{"compound": "CoGaS₃", "space_group": "P3̄m1", "system": "neutral Co monovacancy, Co-rich growth conditions", "method": "ML-r²SCAN+rVV10", "defect formation energy [eV]": 3.63}
{"compound": "Ca₅Ag₃", "space_group": "P6₃/mcm", "system": "neutral Ca monovacancy, Ca-rich growth conditions", "method": "ML-r2SCAN meta-GGA", "defect formation energy [eV]": 1.13}
{"compound": "Cs₆RbSiAs₇S₁₅", "space_group": "P1", "system": "neutral Si monovacancy, Si-rich growth conditions", "method": "ML-r²SCAN+rVV10", "defect formation energy [eV]": 2.91}
{"compound": "Ag2CdSnS4", "space_group": "I-4", "system": "neutral S vacancy, S-rich", "method": "ML-r²SCAN+rVV10", "defect formation energy [eV]": 1.79}
{"compound": "Re2O5(WO4)2", "space_group": "Pba2", "system": "neutral O vacancy, O-rich", "method": "ML-r²SCAN+rVV10", "defect formation energy [eV]": 2.35}
{"compound": "InNbO4", "space_group": "Pnc2", "system": "neutral Nb vacancy, Nb-rich", "method": "ML-r2SCAN meta-GGA", "defect formation energy [eV]": 15.31}
{"compound": "CaBa₃Ti₄O₁₂", "space_group": "Im3̄", "system": "neutral Ti monovacancy, Ti-rich growth conditions", "method": "ML-r2SCAN meta-GGA", "defect formation energy [eV]": 13.84}
{"compound": "MgCoIn₄", "space_group": "I4/mcm", "system": "neutral Mg monovacancy, Mg-rich growth conditions", "method": "ML-r2SCAN meta-GGA", "defect formation energy [eV]": 0.65}